Surrogate-model predictions for possibly hypothetical materials (not calculations).

Mg₅O₆ (space group No. 139) by ML-r2SCAN -> electron band mass 0.76 mₑ
ThDy₄Se₄S₄ (space group No. 82) by ML-r2SCAN+rVV10 -> modulus of rigidity 36.2 GPa
SmCsGeS₄ (space group No. 19), antisite Sm on the Cs sublattice by ML-HSE06 (remark: further charges may be stable; 4f levels left out) -> (+/0) thermodynamic transition level above the valence band edge 2.38 eV
monolayer MoSe2 on TiS2 by ML-r2SCAN+rVV10 with HSE06 band edges (remark: this method failed a lab check) -> electron Schottky barrier 1.73 eV
a-Ti₀.₇₄La₀.₁₅Si₀.₁₁Ox by ML-r2SCAN (remark: a learned potential made the glass) -> low-frequency dielectric constant 25.1
AgSbTe (space group No. 62), neutral Sb vacancy, Sb-rich by ML-r2SCAN -> formation enthalpy 0.95 eV
BaLaZr2AsO5 (space group P4/nmm), (110) surface by ML-r2SCAN -> ionization potential 3.51 eV
Co₂Zr₂Mg (space group No. 127) by ML-r2SCAN -> plasma frequency 2.37 eV
Ni3Si (space group Pm-3m), (111) surface by ML-r2SCAN -> surface energy per unit area 2.08 J m-2
Al₂Pd₃Hf₃(11-22) surface (space group No. 193) by ML-r2SCAN -> E_vac − E_F 4.06 eV
NiAg₄Si(101) surface (space group No. 124) by ML-r2SCAN -> surface energy per unit area 1.09 J m-2
a-Ga–As–S (6 at.% Ga, 5 at.% As and 89 at.% S) by an ML model of a learned potential -> density 2.22 g cm⁻³